Properties predicted by machine learning (not first-principles results).

Calculations on PtIn₃Ir₂Ca₂ (No. 8) with ML-r²SCAN yield a daylight transmission at 10 nm thickness of 29.5 %.
With ML-r²SCAN, we obtain for Bi₂Ag₂InAl₃Ba (No. 99) a daylight transmission at 10 nm thickness of 17.5 %.
Calculations on La₂Y₂SbAu₃ (No. 123) with ML-r²SCAN yield a daylight transmission at 10 nm thickness of 34.5 %.
With ML-r²SCAN, we obtain for Pd₃Sc (No. 194) a daylight transmission at 10 nm thickness of 15.3 %.
Calculations on RuTa₄Hf (No. 174) with ML-r²SCAN yield a daylight transmission at 10 nm thickness of 17.4 %.
With ML-r²SCAN, we obtain for AgNiSc₂ (No. 123) a daylight transmission at 10 nm thickness of 48.5 %.
Calculations on AuCu₆Ga₈La₉ (No. 11) with ML-r²SCAN yield a daylight transmission at 10 nm thickness of 23.9 %.
With ML-r²SCAN, we obtain for Y3Sc3In9Pt12Rh7 (C222) a daylight transmission at 10 nm thickness of 24.9 %.
With ML-r²SCAN, we obtain for Tm₂Ni₉Se₂ (No. 119) a daylight transmission at 10 nm thickness of 26.0 %.
With ML-r²SCAN, we obtain for Mo₈SnV₅ZrY (No. 123) a daylight transmission at 10 nm thickness of 15.5 %.
With ML-r²SCAN, we obtain for Sn₄NbPt₃Y₂ (No. 119) a daylight transmission at 10 nm thickness of 24.0 %.
With ML-r²SCAN, we obtain for SnGaZn (No. 107) a daylight transmission at 10 nm thickness of 10.0 %.
Calculations on Ga₂₄Li₂C (No. 118) with ML-r²SCAN yield a daylight transmission at 10 nm thickness of 8.47 %.
Calculations on Bi₆Sn₉Ag₂₄Ca (No. 160) with ML-r²SCAN yield a daylight transmission at 10 nm thickness of 22.0 %.
With ML-r²SCAN, we obtain for Al₂AuPdY (No. 129) a daylight transmission at 10 nm thickness of 41.1 %.
Calculations on Sn₃Ta₅Ge (No. 193) with ML-r²SCAN yield a daylight transmission at 10 nm thickness of 24.0 %.